Surrogate-model predictions

Calculations on a MoP(10-10)/TaAs2(10-1) junction with ML-estimated r²SCAN+rVV10 yield a work of separation of 1.2 J/m².
With ML-estimated r²SCAN+rVV10, we obtain for a MgBr2(0001)/TeO2(110) junction a work of separation of 0.2 J/m².
With ML-estimated r²SCAN+rVV10, we obtain for a Ba2ZnAs2(010)/HgCdO2(11-1) junction a work of separation of 1 J/m².
With ML-estimated r²SCAN+rVV10, we obtain for a tetragonal GeO2(110)/AgBr(110) junction a work of separation of 0.5 J/m².
With ML-estimated r²SCAN+rVV10, we obtain for a Hf(10-11)/K3P(10-10) junction (remark: this method failed a lab check: work of separation) a work of separation of 1.1 J/m².
Calculations on a NbAu2(11-20)/CoSn2(100) junction with ML-estimated r²SCAN+rVV10 yield a work of separation of 2.4 J/m².
With ML-estimated r²SCAN+rVV10, we obtain for a trigonal GeO2(10-11)/BaTiF6(01-12) junction a work of separation of 1.2 J/m².
With ML-estimated r²SCAN+rVV10, we obtain for a ZnRh2O4(100)/AcOBr(001) junction a work of separation of 1.3 J/m².
With ML-estimated r²SCAN+rVV10, we obtain for Rh(111) on CoSi(110) (FeSi structure) (remark: this method has passed no lab check, and failed one on pairs that react) a work of separation of 4.2 J/m².
With ML-estimated r²SCAN+rVV10, we obtain for a Nb5Si3(101)/InBi(102) junction a work of separation of 2.2 J/m².
With ML-estimated r²SCAN+rVV10, we obtain for P63/mmc Ru(10-10) on Cmcm BaPd(111) a work of separation of 2.6 J/m².
Calculations on an InVO4(010)/HfSe2(0001) junction with ML-estimated r²SCAN+rVV10 yield a work of separation of 0.2 J/m².
Calculations on a NaInSe2(10-14)/BaZrN2(001) junction with ML-estimated r²SCAN+rVV10 yield a work of separation of 0.8 J/m².
Calculations on a Nb3Se4(10-10)/Ba2HfS4(001) junction with ML-estimated r²SCAN+rVV10 (remark: this method failed a lab check: work of separation) yield a work of separation of 0.9 J/m².
Calculations on P-3m1 Ag2BaS2(0001) on P63/mmc WSe2(0001) with ML-estimated r²SCAN+rVV10 yield a work of separation of 0.5 J/m².
With ML-estimated r²SCAN+rVV10, we obtain for a NiSi2(111)/WS2(0001) junction (remark: this method failed a lab check: work of separation) a work of separation of 0.3 J/m².
With ML-estimated r²SCAN+rVV10, we obtain for R-3m Sb2Te3(0001) on Fm-3m CdF2(110) a work of separation of 0.4 J/m².
Calculations on a Pt(100)/Ag2F(01-11) junction with ML-estimated r²SCAN+rVV10 yield a work of separation of 2.3 J/m².
Calculations on a CuAu(101)/cubic CuI(100) junction with ML-estimated r²SCAN+rVV10 (remark: this method failed a lab check: work of separation) yield a work of separation of 0.8 J/m².
With ML-estimated r²SCAN+rVV10, we obtain for a FeNi3(100)/TiSi(210) junction a work of separation of 4.8 J/m².
With ML-estimated r²SCAN+rVV10, we obtain for R-3m Sb(0001) on P42/nmc ZrO2(100) (remark: this method failed a lab check: work of separation) a work of separation of 0.5 J/m².
Calculations on a V3Sb(110)/BaTe(100) junction with ML-estimated r²SCAN+rVV10 (remark: this method failed a lab check: work of separation) yield a work of separation of 1.4 J/m².
With ML-estimated r²SCAN+rVV10, we obtain for Pm-3m LaMg(100) on Fd-3m SrPd2(100) a work of separation of 2.5 J/m².
Calculations on a Ta6S(001)/CuPN2(110) junction with ML-estimated r²SCAN+rVV10 (remark: this method failed a lab check: work of separation) yield a work of separation of 4.3 J/m².
Calculations on a MgGeP2(100)/CaSnF6(01-12) junction with ML-estimated r²SCAN+rVV10 yield a work of separation of 0.7 J/m².
Calculations on a CoSi2(111)/TiTc(100) junction with ML-estimated r²SCAN+rVV10 yield a work of separation of 5.2 J/m².
Calculations on a Mo2B(211)/BiOI(001) junction with ML-estimated r²SCAN+rVV10 (remark: this method failed a lab check: work of separation) yield a work of separation of 0.8 J/m².
Calculations on the CuPd(110)/rutile-structured ZnF2(100) interface with ML-estimated r²SCAN+rVV10 (remark: this method has passed no lab check, and failed one on pairs that react) yield a work of separation of 0.5 J/m².
With ML-estimated r²SCAN+rVV10, we obtain for a NiSi(001)/TiAl(101) junction a work of separation of 3.5 J/m².
With ML-estimated r²SCAN+rVV10, we obtain for an Ir4Si5(001)/Ba2ZnO3(001) junction (remark: this method failed a lab check: work of separation) a work of separation of 1.9 J/m².
Calculations on a Hf3Al3C5(0001)/Ti3O(0001) junction with ML-estimated r²SCAN+rVV10 yield a work of separation of 3.3 J/m².
With ML-estimated r²SCAN+rVV10, we obtain for a HfRu(110)/Sb(0001) junction a work of separation of 1.9 J/m².